Mn3Ba5O12Cl (space group P63/m, hexagonal); ML-r²SCAN+U; predicted bandgap energy 2.2 eV
Al6Ga2Zr (space group C2/m, monoclinic); ML-DFT-PBEsol; predicted bandgap energy 0.0 eV
Bi3O2S3 (space group I4/mmm, tetragonal); ML-r²SCAN+rVV10; predicted bandgap energy 0.3 eV
Sr(FO3)2·H2O (space group P21/c, monoclinic); ML-r²SCAN0; predicted bandgap energy 6.6 eV